Surrogate-model predictions

monoclinic HfO2, silver–tungsten complex (Ag_Hf–W_Hf) by surrogate HSE06 (remark: shallow levels aren't counted) -> (-1/-2) CTL above the VBM 3.57 eV